Estimated by a model fitted to DFT

ML-estimated r2SCAN+rVV10 run on P42/mnm RuO2(100) on P63/m PrBr3(10-10) (remark: this method failed a lab check: work of separation) finished: ideal work of separation = 0.7 J/m2
ML-estimated r2SCAN+rVV10 run on Cmcm V2B3 (010) on top of P213 RhSi (100) finished: ideal work of separation = 4 J/m2
ML-estimated r2SCAN+rVV10 run on I41/amd Mo2N (001) on top of Fm-3m Co2MnSn (110) finished: ideal work of separation = 3.5 J/m2
ML-estimated r2SCAN+rVV10 run on Pmmn RuB2 (110) on top of Cmcm ScSi (010) finished: ideal work of separation = 2.7 J/m2
ML-estimated r2SCAN+rVV10 run on Pm-3m KMgF3 (110) on top of I-42m Cu2WS4 (001) finished: ideal work of separation = 0.2 J/m2
ML-estimated r2SCAN+rVV10 run on Pmn21 WTe2 (001) on top of I4/mmm Ba4Sb2O (001) (remark: this method failed a lab check: work of separation) finished: ideal work of separation = 0.5 J/m2
ML-estimated r2SCAN+rVV10 run on P-3m1 NiTe2 (0001) on top of P-3m1 La2O3 (01-11) (remark: this method failed a lab check: work of separation) finished: ideal work of separation = 0.5 J/m2
ML-estimated r2SCAN+rVV10 run on P4mm PbTiO3 (100) on top of Pnma Sb2S3 (101) finished: ideal work of separation = 0.5 J/m2
ML-estimated r2SCAN+rVV10 run on P63/mmc LiO (11-20) on top of Fm-3m NaCl (110) finished: ideal work of separation = 1 J/m2
ML-estimated r2SCAN+rVV10 run on In(101) on Ni2B(112) (CuAl2 structure) (remark: this method has passed no lab check, and failed one on pairs that react) finished: ideal work of separation = 2.6 J/m2
ML-estimated r2SCAN+rVV10 run on Pnnm Zr2Se (110) on top of Pm-3m LaPd3 (110) finished: ideal work of separation = 3.1 J/m2
ML-estimated r2SCAN+rVV10 run on C2/m NbSb2 (10-1) on top of P63/mmc Sc2O2S (0001) (remark: this method failed a lab check: work of separation) finished: ideal work of separation = 0.3 J/m2
ML-estimated r2SCAN+rVV10 run on P-4m2 AlInP2 (100) [zincblende (110)] on top of Fm-3m Rb2PbCl6 (110) finished: ideal work of separation = 1.1 J/m2
ML-estimated r2SCAN+rVV10 run on Pnma HfSi (001) on top of I41/a SrWO4 (101) (remark: this method failed a lab check: work of separation) finished: ideal work of separation = 0.9 J/m2
ML-estimated r2SCAN+rVV10 run on P6/mmm VB2 (10-12) on top of Fm-3m Ir (100) finished: ideal work of separation = 5.6 J/m2
ML-estimated r2SCAN+rVV10 run on Im-3m Nb (111) on top of R-3m RbYS2 (0001) (remark: this method failed a lab check: work of separation) finished: ideal work of separation = 0.3 J/m2
ML-estimated r2SCAN+rVV10 run on Fm-3m Ni(111) on Cmc21 Si2N2O(110) (remark: this method failed a lab check: work of separation) finished: ideal work of separation = 2 J/m2
ML-estimated r2SCAN+rVV10 run on Pmn21 AgCd2GaS4 (110) on top of F-43m GaN (111)A finished: ideal work of separation = 1.4 J/m2
ML-estimated r2SCAN+rVV10 run on Fm-3m Ir(111) on Pnma PtSi(101) finished: ideal work of separation = 3.8 J/m2
ML-estimated r2SCAN+rVV10 run on Pm-3m LiTl (110) on top of P63/mmc Hf (10-10) finished: ideal work of separation = 2.1 J/m2
ML-estimated r2SCAN+rVV10 run on P4/nmm LaSF (001) on top of P4/nmm AgLaOS (102) finished: ideal work of separation = 1.2 J/m2
ML-estimated r2SCAN+rVV10 run on Pm-3m RuAl (110) on top of P42/mnm RuIn3 (101) (remark: this method failed a lab check: work of separation) finished: ideal work of separation = 2.8 J/m2
ML-estimated r2SCAN+rVV10 run on P63mc CdSe (10-10) on top of P63mc CuI (10-10) finished: ideal work of separation = 0.6 J/m2
ML-estimated r2SCAN+rVV10 run on P-3m1 Pr2O3 (0001) on top of Pnnm CaCl2 (010) finished: ideal work of separation = 0.6 J/m2
ML-estimated r2SCAN+rVV10 run on R-3m Ti8C5 (0001) on top of 6H SiC (0001)B (remark: this method failed a lab check: work of separation) finished: ideal work of separation = 7.5 J/m2
ML-estimated r2SCAN+rVV10 run on P63/mcm Mn5Ge3 (10-10) on top of F-43m InP (110) (remark: this method failed a lab check: work of separation) finished: ideal work of separation = 1.4 J/m2
ML-estimated r2SCAN+rVV10 run on P63/mmc Cr2AlC (0001) on top of I4/mcm Nb5Ge3 (101) finished: ideal work of separation = 4.7 J/m2
ML-estimated r2SCAN+rVV10 run on I-43m Ca4Al6O13(100) on Fm-3m SrSe(100) finished: ideal work of separation = 0.9 J/m2
ML-estimated r2SCAN+rVV10 run on P-3m1 HfTe2(0001) on P4/mmm MnAl(001) finished: ideal work of separation = 1.2 J/m2
ML-estimated r2SCAN+rVV10 run on Pmn21 Ag3PSe4 (010) on top of I-42d AgAlSe2 (101) finished: ideal work of separation = 0.4 J/m2
ML-estimated r2SCAN+rVV10 run on P-4m2 InGaSb2 (001) [zincblende (100)] on top of I-42m Cu2HgGeS4 (110) finished: ideal work of separation = 0.8 J/m2
ML-estimated r2SCAN+rVV10 run on Cmcm TaB(111) on P-3m1 Ta2C(0001) finished: ideal work of separation = 5.9 J/m2